Estimates, from a fitted model

# ML-estimated formation enthalpy [eV per atom]; ML-estimated bulk modulus [gigapascals]; ML-estimated Hill shear modulus [GPa]; ML-estimated volume per atom [Å³ per atom]; ML-estimated Young's modulus [GPa]
GdGa3, -0.58, 71, 40, 19.51, 99
EuSeBr, -2.03, 35, 17, 28.5, 43.3
MgH8F2O4, -1.59, 33, 18, 8.15, 44.7
Pt8Ga, -0.17, 270, 66, 14.86, 178
PrSn2, -0.73, 57, 31, 27.4, 81
Gd3ScO6, -3.85, 150, 67, 14.62, 171
CuI2, -0.23, 18, 9, 32.1, 22.9
Sn2B3Br13, -0.66, 11, 5.9, 30.1, 15.1
Zn15K6BAs13, -0.41, 40, 21, 22.7, 54
Al6Cr, -0.12, 100, 66, 15.52, 163
Mn3CaK2O8, -2.19, 100, 51, 12.69, 125
PICl6, -0.60, 7.9, 4.5, 29.5, 11.7
Mg2ZrTeO6, -2.68, 100, 54, 12.67, 140
CsIBr2O2, -0.96, 12, 6.0, 28.5, 15.6
Bi0.196Tl1.764S, -0.33, 22, 9, 28.7, 23.8
HfO, -2.80, 230, 130, 12.10, 314